A fitted model's guesses for materials that may not exist (not simulated directly)

## Se$_3$TeZn$_4$ in R3m, no. 160, Cl$_{\mathrm{i}}$
an ML model of the study of a defect (r2SCAN, against HSE06's band edges, with one trapped carrier's self-interaction removed) results
remark: further charges may be stable
defect's formation energy in mid-gap, under the growth that favours it: 2.47 eV

## BiCuO$_5$Zn in P-1, no. 2
ML-r2SCAN+U results
mean electron mass: 1.84 electron masses

## RbSF5 in Pnma
ML-r2SCAN results
estimated band gap: 5.52 eV

## AgCsF$_4$Rb in Cmcm, no. 63
ML-r2SCAN results
bulk modulus: 38.9 GPa

## ZrO$_2$(001) (baddeleyite structure)–Cd(0001) interface
ML-r2SCAN+rVV10 with HSE06 band edges results
electron barrier: 0.91 eV

## BiInO$_3$(100) (Pna2$_1$) deposited on CrB(010) (Cmcm)
ML-r2SCAN+rVV10 results
remark: this method failed a lab check
work of separation: 3.02 J/m²

## MgN$_2$Sn in I-42d, no. 122, C$_{\mathrm{N}}$
ML-HSE06 results
remark: further charges may be stable
transition level above valence band (0/-1): 1.72 eV

## Mn2MoWO8 in Pnma
ML-r2SCAN results
estimated band gap: 1.61 eV

## Li$_2$O(110) (antifluorite type)–Hf(0001) interface
ML-r2SCAN+rVV10 with HSE06 band edges results
electron barrier: 2.42 eV

## Ca$_3$Fe$_2$O$_5$ in Immm, no. 71, (120) surface plane
ML-r2SCAN+U results
ionization potential: 3.40 eV

## Cd$_4$S$_3$Se in P-4m2, no. 115
ML-r2SCAN+rVV10 results
energy of formation: -0.77 eV per atom

## Ge$_2$K$_3$LaO$_7$ in P6$_3$/mmc, no. 194
ML-r2SCAN results
energy of formation: -2.31 eV per atom